Estimates for ideal, clean interfaces

crystal & functional & remark & separation work [J m-2] \\
\hline
Mg(10-11) [P63/mmc] on a MoSi2(101) [I4/mmm] substrate & ML-estimated r2SCAN+rVV10 & - & 2.3 \\
Fm-3m AcH2(111) on P-3m1 ZrTe2(0001) & ML-estimated r2SCAN+rVV10 & - & 1.5 \\
Zr(0001) [P63/mmc] on a MnPt(001) [P4/mmm] substrate & ML-estimated r2SCAN+rVV10 & - & 4.2 \\
Ca3SnO(110) [Pm-3m] on a CdTe(110) [F-43m] substrate & ML-estimated r2SCAN+rVV10 & - & 1.4 \\
Al4C3(0001) [R-3m] on an YN(100) [Fm-3m] substrate & ML-estimated r2SCAN+rVV10 & - & 1 \\
I4/mmm Ca4Sb2O(001) on Fm-3m MgS(100) & ML-estimated r2SCAN+rVV10 & - & 0.4 \\
TbHg(100) [Pm-3m] on a MoC(10-11) [P-6m2] substrate & ML-estimated r2SCAN+rVV10 & - & 3.6 \\
Cmcm NiB(110) on I4/mmm In(001) & ML-estimated r2SCAN+rVV10 & - & 2.2 \\
BaH2(100) [Pnma] on an InGaN2(100) [Pmc21] [wurtzite (11-20)] substrate & ML-estimated r2SCAN+rVV10 & - & 2 \\
P63/mmc AlTi4N3(0001) on Pm-3m YMg(111) & ML-estimated r2SCAN+rVV10 & - & 2.5 \\
Ru(0001) [P63/mmc] on a K2UO4(001) [I4/mmm] substrate & ML-estimated r2SCAN+rVV10 & this method failed a lab check: work of separation & 0.5 \\
Hf2Ge(101) [I4/mcm] on an As2Te3(100) [C2/m] substrate & ML-estimated r2SCAN+rVV10 & this method failed a lab check: work of separation & 2 \\